Surrogate-model predictions

Crystal; Functional; Remark; Work of separation W_sep [J/m²]
Li2S(110)/Bi2In4S9(100) interface; ML-estimated r2SCAN+rVV10; -; 0.55
MoSi2(001)/GeAsSe(001) interface; ML-estimated r2SCAN+rVV10; this method failed a lab check: work of separation; 0.62